Estimated by a model fitted to DFT

Calculations on a complex of a Fe interstitial defect and Si at the Mo position in 2H-MoS₂ (P6₃/mmc) with ML-hybrid DFT (HSE06) yield a binding energy of the complex (Si(Mo)⁻ + Feᵢ⁺ -> (Si(Mo)–Feᵢ)⁰, positive if bound) of 1.93 eV. Calculations on a complex of an O vacancy and Te at the O position in tetragonal HfO₄Si (I4₁/amd) with estimated hybrid DFT (HSE06) yield a binding energy of the complex (neutral pair from neutral constituents, positive if bound) of 1.22 eV. With estimated hybrid DFT (HSE06), we obtain for Mg on Zn's site next to Sb on Zn's site in wurtzite ZnO (P63mc) a binding energy of the complex (Mg(Zn)⁰ + Sb(Zn)²⁺ -> (Mg(Zn)–Sb(Zn))²⁺, positive if bound) of 0.02 eV. With estimated hybrid DFT (HSE06), we obtain for a complex of Zr at the Ga position and As at the O position in beta-Ga₂O₃ a binding energy of the complex (As(O)⁺ + Zr(Ga)⁺ -> (As(O)–Zr(Ga))²⁺, positive if bound) of -0.51 eV.